Pt7Cu on In2AsP(001) / ML-r²SCAN / interface energy: -0.2 J/m²
orthorhombic Au1 Ca1 La1 S2 Se1 [Cmcm], Se vacancy (VSe), under the most favorable growth conditions for the defect / ML-r²SCAN+rVV10 with HSE06 band edges (remark: further charges may be stable) / formation energy with Fermi level in mid gap: 1.9 eV
monoclinic Ag1 Al1 Cu1 Sc8 [C2/m] / ML-r²SCAN / plasma frequency: 1.7 eV
Sr2GaSi2 [C2/m], (100) surface / ML-r²SCAN / work function: 2.7 eV
Hf(10-10)/single-layer MoS2 / ML-r²SCAN+rVV10 with HSE06 band edges (remark: this method failed a lab check) / electron barrier: 1.0 eV
V3Ge(100) contact to InGaSb2(100) [zincblende (110)] / ML-r²SCAN+rVV10 with HSE06 band edges (remark: this method failed a lab check) / electron barrier: 0.0 eV
film of crystalline Mo3Pt on a-HfO2, with 4.5 interfacial O atoms per nm² / ML-r²SCAN (remark: a learned potential made the glass) / unrelaxed work of separation: 3.0 J/m²
orthorhombic Br4 Fr1 Tl3 [Cmmm] / ML-HSE / estimated band gap: 3.2 eV
Li3AlF6 [Cmcm] / ML-r²SCAN+rVV10 / formation energy: -3.5 eV per atom
Ca4Dy6O12Te [I-43m], at 300 K / ML-r²SCAN / isotopically pure lattice thermal conductivity: 2.7 W/(m K)
tetragonal Ir1 Mn1 P2 Sr1 [I-4m2] / ML-r²SCAN / plasma frequency: 2.5 eV
Y2Mo3O12 [Pba2] / ML-r²SCAN (remark: without LO-TO splitting) / highest zone-center phonon frequency: 999 cm⁻¹